Approximate values from a learned model for known or invented materials (not simulated directly).

With ML-HSE06 + spin-orbit coupling, we obtain for the Al0.25In0.75P/GaAs interface, coherently strained to (001)-oriented InP (remark: this method failed a lab check) a hole barrier from the first layer into the second of -0.66 eV.
With ML-HSE06 + spin-orbit coupling, we obtain for the Ga0.375In0.625As/In0.0625Al0.125Ga0.8125P interface, coherently strained to (110)-oriented In0.125Al0.875As (remark: this method failed a lab check) a hole barrier from the first layer into the second of 0.57 eV.
Calculations on the Cd0.875Zn0.125Se/Zn0.5Mg0.5Se0.5Te0.5 interface, coherently strained to (001)-oriented GaSb with ML-HSE06 + spin-orbit coupling (remark: this method failed a lab check) yield a hole barrier from the first layer into the second of -0.18 eV.
With ML-HSE06 + spin-orbit coupling, we obtain for the Ga0.375In0.625As/AlAs interface, coherently strained to (001)-oriented InP (remark: this method failed a lab check) a hole barrier from the first layer into the second of 0.42 eV.